Learned estimates of DFT results for known or invented materials (not calculations).

| formula | symmetry | case | method | remark | result |
|---|---|---|---|---|---|
| Ba₂Ca₃Ti₅Mn₅N₁₅ | P-1 | - | ML-DFT (r2SCAN) | - | shear modulus G 59 GPa |
| InPS4 | I-4 | F on S's site, in the growth that favours it most | ML-r2SCAN with HSE06 band edges | further charges may be stable | defect formation energy at mid-gap 1.23 eV |